Estimates, from a fitted model

# ML-estimated band gap energy [electronvolts]; ML-estimated melting point [kelvins]; ML-estimated atomic volume [Å³]; ML-estimated thermal conductivity [W m⁻¹ K⁻¹]; ML-estimated Debye temperature [kelvin]
Co0.93Sr0.07O is 2.39, 1700, 10.22, 4.85, 480
CdCu2GeSe3.51S0.49 is 1.38, 1100, 22.6, 1.45, 236
Sr₈Al₁₀B₁₂O₄₁ is 5.94, 1700, 13.03, 3.22, 451
H₃YC₃O₆ is 5.51, 690, 10.19, 1.95, 384
BaCu₂SiS₄ is 3.16, 1300, 20.9, 0.86, 317
Ge₂Bi₂O₅ is 1.95, 1100, 15.70, 3.20, 282
K2Sn0.95Ge0.05Se2 is 1.90, 920, 33.2, 0.81, 168
Dy₃GaS₅.₈₈Se₀.₁₂ is 2.74, 1600, 22.3, 1.48, 285
Ba₃Ir₂O₇ is 0.21, 1700, 15.32, 2.26, 300
Zn₀.₀₆Co₂.₉₄P₂O₈ is 4.09, 1400, 11.62, 3.23, 466
Ta2NiS1.25Se3.75 is 0.29, 1500, 20.9, 3.04, 209
KSr₂Nb₃O₁₀ is 3.36, 1800, 14.22, 1.89, 436
SrLuTe3Au is 1.25, 1400, 29.4, 0.83, 162
Fm-3m SnTe0.22O0.33Se0.35S0.1 is 0.66, 930, 25.7, 0.62, 184
Rh0.8Pd0.2AsS is 1.09, 1500, 16.47, 8.0, 397
Cl₀.₉₂Br₀.₀₈ is 3.02, 190, 28.0, 1.03, 149